Fe5In4Ge (P4/mmm, tetragonal), (101)-oriented surface by ML-r2SCAN -> work function 4.29 eV
melt-quenched amorphous Ga7Ge12As15Se37S29 (at.%) by ML-r²SCAN+D3 (remark: a learned potential made the glass) -> predicted gap without tail states 1.85 eV
RbPtPaS3 (Cmcm, orthorhombic) by ML-r²SCAN and r²SCAN+rVV10 -> electronic permittivity 8.1
HfSbAs (P213), (100) surface by ML-RPBE -> adsorption energy of H by RPBE 0.09 eV
K0.5Ag0.5NbO3/LaInO3 on SrTiO3(001) by an ML model of a dielectric-dependent hybrid with spin–orbit coupling (remark: this method failed a lab check) -> hole barrier from the first layer into the second 0.28 eV
Mn2Ni9Zn (P4/mmm, tetragonal), (001)-oriented surface by ML-r2SCAN -> surface energy 2.16 J/m²
Y2Cd14Zn3 (R-3m, rhombohedral) by ML-PBEsol -> bulk modulus 70 GPa
Sr0.5Ca0.5SnO3/Ba0.5Ca0.5Zr0.25Hf0.75O3 on LaScO3(001) by an ML model of a dielectric-dependent hybrid with spin–orbit coupling (remark: this method failed a lab check) -> electron barrier from the first layer into the second 1.66 eV
SrPoO3 (P212121), (011) surface by ML-r2SCAN -> ionization potential 4.96 eV
Sr2HfSiN2O11 (P-1, triclinic), oxygen monovacancy (V_O), under the most favorable growth conditions for the defect by ML-r²SCAN with HSE06 band edges (remark: further charges may be stable) -> formation energy with Fermi level in mid gap 1.49 eV
Ba4FeIr3O12 (R-3m, rhombohedral) by ML-r2SCAN -> shear modulus 54 GPa
V3Sn/4H-SiC (000-1) metal-semiconductor junction by ML-r²SCAN with HSE06 band edges (remark: this method failed a lab check) -> electron barrier 1.39 eV